Estimated by a model fitted to DFT

- Nb3Te4(10-10) (P6_3/m) covered by Co(110) (Fm-3m): estimated r²SCAN+rVV10 ideal work of separation (W_sep) 2.1 J/m²
- CdTe(110) (F-43m) covered by Zr5Te4(110) (I4/m): estimated r²SCAN+rVV10 (remark: this method failed a lab check: work of separation) ideal work of separation (W_sep) 0.46 J/m²
- NaCl(100) (Fm-3m) covered by NbAu2(10-11) (P6/mmm): estimated r²SCAN+rVV10 (remark: this method failed a lab check: work of separation) ideal work of separation (W_sep) 0.56 J/m²
- Ni(100) (Fm-3m) covered by AuSn(10-10) (P6_3/mmc): estimated r²SCAN+rVV10 ideal work of separation (W_sep) 2.73 J/m²
- Lu(0001) (P6_3/mmc) covered by Hf3AlN(001) (Cmcm): estimated r²SCAN+rVV10 ideal work of separation (W_sep) 3 J/m²
- NbN(100) (Fm-3m) covered by Gd2BiO2(001) (I4/mmm): estimated r²SCAN+rVV10 ideal work of separation (W_sep) 2.05 J/m²
- P63/mmc Zn(0001) on C2/m MgV2O6(001): estimated r²SCAN+rVV10 (remark: this method failed a lab check: work of separation) ideal work of separation (W_sep) 0.49 J/m²
- Ag2O3(110) (Fdd2) covered by NiAl(110) (Pm-3m): estimated r²SCAN+rVV10 (remark: this method failed a lab check: work of separation) ideal work of separation (W_sep) 5.94 J/m²